* In6B in P1, no. 1: ML-r2SCAN meta-GGA electrical resistivity at 300 K 31.3 μΩ-cm